Estimated by a model fitted to DFT

estimated HSE06 run on rock-salt MgO, substitutional Ge on the Mg sublattice diffusing with a Mg vacancy in the 0 charge state finished: kinetic barrier to long-range diffusion = 2.66 eV